Output of a DFT surrogate for real and hypothetical materials.

| compound | space group | method | incompressibility [GPa] |
|---|---|---|---|
| YCo4Cu7 intermetallic | Pm, monoclinic | ML-r2SCAN | 144 |
| Y24Ba8Te14Se9N5 | R3m, rhombohedral | ML-r2SCAN+rVV10 | 65 |
| FeHfZrS5 (iron hafnium zirconium sulfide) | I4, tetragonal | ML-r2SCAN+rVV10 | 54 |
| Ba2ZnN (barium zinc nitride) | Pnma, orthorhombic | ML-r2SCAN+rVV10 | 31.6 |
| Na2Ho2B2SeO10 | P21/c | ML-r2SCAN | 111 |
| C13H11N3O3S | C2, monoclinic | ML-r2SCAN+rVV10 | 13.9 |
| Rb2Te12Sn7 | P-3 | ML-r2SCAN | 15.7 |
| Ag6Ni4Ga4Ta6Gd5 | P4/nmm, tetragonal | ML-r2SCAN | 112 |
| Ba5InCl4 (barium indium chloride) | I4/m, tetragonal | ML-r2SCAN | 25.8 |
| CsZr3N4 | P-31c | ML-r2SCAN | 145 |
| RhZnY3La3Sr | P63/mmc, hexagonal | ML-r2SCAN | 34.2 |
| Al4Ga3CuMo8 intermetallic | P2221, orthorhombic | ML-r2SCAN | 191 |
| SbPS4 | C2, monoclinic | ML-r2SCAN+rVV10 | 20.0 |
| MnThCl (manganese thorium chloride) | P2/m, monoclinic | ML-r2SCAN+rVV10 | 44.4 |
| YTa2NbO6 | Ama2 | ML-r2SCAN | 190 |
| BeTiN2 | Cm | ML-r2SCAN+rVV10 | 205 |